Estimated by a model fitted to DFT

ML-predicted HSE06 gives an Ag-on-Si substitution complexed with a Bi-on-C substitution (Ag_{Si}–Bi_{C}) in 4H-SiC (space group P63mc, no. 186) a binding energy (energy cost of separating the pair) for (Ag_{Si}–Bi_{C})^+2 from Ag_{Si}^0 + Bi_{C}^+2 of 1.59 eV.

ML-HSE06 predicts that a Mn-on-Al substitution complexed with an O interstitial (Mn_{Al}–O_{i}) in alpha-Al2O3 (remark: shallow levels aren't counted) has a (-4/-3) CTL above the VBM of 7.91 eV.